Pt(110)/1L-SnSe2 contact
functional: ML-r²SCAN+rVV10 with HSE06 band edges
remark: this method failed a lab check
Schottky barrier to the conduction band: 0.12 eV

Be3 H7 Re1 (10-10) (P63/mmc), from the bulk band edges
functional: ML-r2SCAN meta-GGA
IP: 4.99 eV

Be3 Cu8 Ni3 O17 S1 (R-3)
functional: ML-HSE06 hybrid DFT
estimated bandgap energy: 2.40 eV

CaRu/amorphous ZrO2 stack
functional: ML-r2SCAN meta-GGA
remark: a learned potential made the glass; this method failed a lab check
effective gate work function φ_m,eff: 3.57 eV